Machine-learning estimates for possibly hypothetical materials (not first-principles results).

## Cr2Fe2O9Ru2 [Cc]
ML-r²SCAN+U results
TD derived from the average phonon frequency: 723 K

## Mn3O8Y2 [C2/m]
ML-r²SCAN+U results
TD derived from the average phonon frequency: 701 K

## B2O6RbTa [Pmn21]
ML-r²SCAN results
TD derived from the average phonon frequency: 970 K

## B20BiNi21 [Pm-3m]
ML-r²SCAN results
TD derived from the average phonon frequency: 719 K

## Al9Mn6Os4Pb6Si15 [Fmm2]
ML-r²SCAN results
TD derived from the average phonon frequency: 442 K

## HfO6Si2 [C2/c]
ML-r²SCAN results
TD derived from the average phonon frequency: 956 K

## AgF4K [I4/mcm]
ML-r²SCAN results
TD derived from the average phonon frequency: 461 K

## As3LiO19P2Se2 [P-1]
ML-r²SCAN results
TD derived from the average phonon frequency: 900 K

## HfNBr [Pba2]
ML-r²SCAN results
TD derived from the average phonon frequency: 536 K

## Ba2Cl8IrNa [P21/c]
ML-r²SCAN+rVV10 results
TD derived from the average phonon frequency: 307 K

## N4Si3 [Fd-3m]
ML-r²SCAN results
TD derived from the average phonon frequency: 1170 K

## Be8O15Sc2Sr4 [Pnna]
ML-r²SCAN results
TD derived from the average phonon frequency: 901 K

## Zn5Zr [P6322]
ML-r²SCAN results
TD derived from the average phonon frequency: 275 K

## BaIrY [Pnma]
ML-r²SCAN results
TD derived from the average phonon frequency: 174 K

## Y2Te [Pnma]
ML-r²SCAN results
TD derived from the average phonon frequency: 225 K

## As3Ba5BrO12 [P-1]
ML-r²SCAN results
TD derived from the average phonon frequency: 594 K